Values estimated by a neural network for materials that may not exist (not calculations).

ML-r2SCAN gives Cr2 Pt9 Ti1 in P4/mmm, no. 123 an incompressibility of 245 GPa. ML-r2SCAN predicts that non-crystalline SiOxNy (N/(N+O) = 0.06) (remark: a learned potential made the glass) has a ΔE_f of -2.77 eV/atom. ML-r2SCAN predicts that Sc2Zr3Zn3 in Immm has a plasma frequency ω_p of 2.46 eV. ML-HSE06 + SOC predicts that the Cd0.6875Zn0.3125Se/Al0.6875Ga0.3125As0.5Sb0.5 heterojunction, (001) orientation, at the in-plane lattice constant of InP (remark: this method failed a lab check) has a valence band offset of Zn0.3125Cd0.6875Se with respect to Al0.6875Ga0.3125As0.5Sb0.5 of -1.00 eV. ML-r2SCAN gives the Cd–Ni exchange defect in Cd2 F14 Ni1 Pb3 Pd1 in P-1, no. 2 (charge: 0) a formation energy of a close antisite pair of 0.14 eV. ML-r2SCAN+rVV10 gives cubic CuCl(110)/body-centered cubic W(100), coincidence cell 4 (remark: this method failed a lab check) a work of separation of 2.62 J/m^2. ML-r2SCAN gives Ag10 F4 Se2 Sr3 in Pmmm, no. 47 a formation energy from the elements of -1.35 eV/atom. ML-HSE06 gives Cl2 Rb1 in I4/mmm, no. 139 an estimated bandgap energy of 3.52 eV. ML-HSE06 predicts that Hf1 In1 N4 W1 in Amm2, no. 38 has a formation energy from the elements of -0.60 eV/atom. ML-r2SCAN+rVV10 gives Sn(100) bonded to Ca-terminated CaSnO3(010) (remark: this method failed a lab check) a work of separation of 0.64 J/m^2. ML-HSE06 gives the point defect Te(Cd) in ordered Cd0.5Mg0.5Te in Cm, no. 8 (remark: further charges may be stable) a (1+/0) level relative to the valence band maximum of 0.64 eV. ML-r2SCAN predicts that N1 W2 in Pmmn, no. 59 has an estimated bandgap energy of 0.00 eV. ML-HSE06 + SOC predicts that GaSb/Al0.375Ga0.625Sb on InAs(001) (remark: this method failed a lab check) has a conduction band offset of Al0.375Ga0.625Sb with respect to GaSb of 0.30 eV. ML-r2SCAN gives non-crystalline Si0.83Y0.17OxNy (N/(N+O) = 0.32) (remark: a learned potential made the glass) an ε(0) of 7.7. ML-r2SCAN predicts that a (010) slab of Ba2 Ca1 Pt2 in Immm, no. 71 has a surface energy per unit area of 0.49 J/m^2. ML-r2SCAN gives a-Ca10Cr72P18 (remark: a learned potential made the glass) a density (d) of 5.06 g cm⁻³. ML-r2SCAN predicts that a (1-11) slab of B3 C4 Mg4 in P-1, no. 2 has a work function φ of 3.47 eV. ML-r2SCAN gives Mo and Hf on each other's sites in Hf9Mo4Ni in P63/mmc (charge: 0) a formation energy of a close antisite pair of 1.51 eV. ML-r2SCAN gives the (001) surface of SrIrAl2 in Cmcm a surface energy per unit area of 1.18 J/m^2. ML-r2SCAN predicts that the vanadium–germanium anti-site defect pair in Ge1 Hf1 V1 in I4/mmm, no. 139 (charge: 0) has a formation energy of a close antisite pair of 2.65 eV. ML-r2SCAN with HSE06 band edges predicts that PtSi on AlN(0001) (remark: this method failed a lab check) has an electron Schottky barrier of 3.01 eV. ML-HSE06 predicts that F8 Hg1 K1 Na2 in I-4m2, no. 119 has an estimated bandgap energy of 1.44 eV. ML-r2SCAN gives a-HfO2 with a MnSn metal gate (remark: a learned potential made the glass) an ideal work of separation with unrelaxed surfaces of 0.43 J/m^2. ML-HSE06 gives LuAl(CO3)2 in R-3 an ε_inf of 2.99. ML-HSE06 on a learned potential's paths predicts that La diffusion via vacancies in La3 Nd1 O6 in Ia-3, no. 206 (ion charge: 3, path: the easiest) has an activation barrier for hopping of 2.03 eV. ML-HSE06 predicts that O6 P2 Sr1 in C2/c, no. 15 has an estimated bandgap energy of 7.52 eV. ML-r2SCAN+rVV10 predicts that the (-131) surface of PbRuF7 in P-1 has an ionization potential of 8.45 eV. ML-r2SCAN+rVV10 predicts that Pt3Sn(111) bonded to β-silicon nitride-structured Si3N4(10−10) (remark: this method failed a lab check) has a work of separation of 2.35 J/m^2. ML-r2SCAN predicts that Cl4 Gd2 Se1 in C2/c, no. 15 has an incompressibility of 49.3 GPa. ML-r2SCAN predicts that C2 In1 Y3 in P63/mmc, no. 194 has a formation energy from the elements of -0.47 eV/atom. ML-r2SCAN predicts that Cd3Ir on amorphous HfO2 (remark: a learned potential made the glass; this method failed a lab check) has an EWF of 3.82 eV. ML-r2SCAN predicts that ScAg7Te8Ge8 in F-43m has a formation energy from the elements of -0.06 eV/atom.